A fitted model's guesses for real and hypothetical materials (not calculations):

[ML-hybrid DFT (HSE06)] MnCr2N4O15 (#1): estimated energy band gap = 2.23 eV
[ML-hybrid DFT (HSE06)] cesium lithium tin selenide Cs3LiSn3Se8 (#2): estimated energy band gap = 2.55 eV
[ML-hybrid DFT (HSE06)] copper calcium manganese telluride CuCaMnTe3 (#20): estimated energy band gap = 0.00 eV
[ML-hybrid DFT (HSE06)] actinium bismuth thorium oxide AcBiThO6 (#44): estimated energy band gap = 2.56 eV
[ML-hybrid DFT (HSE06)] SbCu3Pd4 (#121): estimated energy band gap = 0.00 eV
[ML-hybrid DFT (HSE06)] CsRbNa4ScCl9 (#146): estimated energy band gap = 5.78 eV
[ML-hybrid DFT (HSE06)] H8Sn9N4O15F6 (#1): estimated energy band gap = 3.27 eV
[ML-hybrid DFT (HSE06)] potassium gallium aluminum oxide K2GaAlO4 (#61): estimated energy band gap = 5.30 eV
[ML-hybrid DFT (HSE06)] lithium lanthanum manganese fluoride Li2La2MnF10 (#51): estimated energy band gap = 5.78 eV
[ML-hybrid DFT (HSE06)] Ti7SiS16 (#123): estimated energy band gap = 0.13 eV
[ML-hybrid DFT (HSE06)] thallium strontium chloride Tl6SrCl8 (#225): estimated energy band gap = 3.67 eV
[ML-hybrid DFT (HSE06)] strontium zinc platinum oxide Sr2ZnPtO6 (#14): estimated energy band gap = 0.15 eV